ML-r2SCAN with HSE06 band edges gives a lithium dopant on a zinc site in N2SiZn (Pna2_1) (remark: further charges may be stable) a (0/-) thermodynamic transition level above the valence band edge of 0.74 eV.

ML-DD-RSH-CAM predicts that Si on S's site in CaSiAs2S6 (P1) (remark: further charges may be stable) has a (0/-) thermodynamic transition level above the valence band edge of 2.17 eV.

ML-r2SCAN with HSE06 band edges predicts that the oxygen self-interstitial in Ca2H6MnO6 (P2_1/c) (remark: further charges may be stable) has a (0/-) thermodynamic transition level above the valence band edge of 1.84 eV.

ML-hybrid DFT (HSE06) predicts that an oxygen vacancy defect in O3Sr (P-42_1m) (remark: further charges may be stable) has a (0/-) thermodynamic transition level above the valence band edge of 2.64 eV.